These calculated values have been blurred a little, so none is exact

* monoclinic HfO2 (space group P21/c), Ba on Hf's site next to F on O's site: approximate DFT-HSE06 (-1/-3) CTL above the VBM 5.38 eV
* CuAu-I ordered InGaAs2, arsenic monovacancy next to gallium-site zinc, an ordered alloy: approximate DFT-HSE06 (+2/0) CTL above the VBM -0.4 eV